compound  symmetry  method  F_vib including zero-point energy at 200 K [meV/atom]
BaBe2O3  Immm  ML-DFT-r2SCAN  75.4
monoclinic TiPb3O5  P21  ML-DFT-r2SCAN  26.4
tetragonal AlGeTaO6  P42nm  ML-r2SCAN+U  73.0
monoclinic Fe3Ca2O8  C2/m  ML-DFT-r2SCAN  58.5
Tb2Zn(SO4)2(TeO3)2  P-1  ML-r2SCAN+U  66.2
orthorhombic ScSrAs  Pnma  ML-r2SCAN+rVV10  -1.3
NbCuSnPd2  P-3m1  ML-DFT-r2SCAN  -4.0
orthorhombic BiCu2Sc4PS4  Pmmn  ML-DFT-r2SCAN  17.0